| Compound | Space group | Theory | C66 [GPa] |
|---|---|---|---|
| IrSn6Zn | Amm2 | ML-r²SCAN | 35.0 |
| Sr2Zn3Si | Cm | ML-r²SCAN | 31.3 |
| CoO4Sb2 | P42/m | ML-r2SCAN+U | 38.0 |
| Ag2F8HfRa | I-42m | ML-r²SCAN | 13.6 |
| AgGaTe3Zn | Cm | ML-r2SCAN+rVV10 | 12.2 |
| Al8Au4Ca | I4/mmm | ML-r²SCAN | 53.8 |
| Ba2CaRu | Immm | ML-r2SCAN+rVV10 | 11.2 |
| Cu4Ge4Zr3 | Immm | ML-r²SCAN | 99.9 |
| MoAu4Pt4 | I4/mmm | ML-r²SCAN | 37.6 |
| FeTaTi2 | P4/mmm | ML-r²SCAN | 60.8 |
| CoCu2LaO7Sr2 | Ima2 | ML-r2SCAN+U | 53.3 |
| Ca3ZnCu2 | P4/mmm | ML-r²SCAN | 21.8 |